1. GaZrF5 (gallium zirconium fluoride) (P2_1/c, monoclinic), (120) slab: ML-r2SCAN+rVV10 ionisation energy 6.53 eV
2. K2MgH4 (potassium magnesium hydride) (Cmmm, orthorhombic), (110) slab: ML-r²SCAN ionisation energy 4.11 eV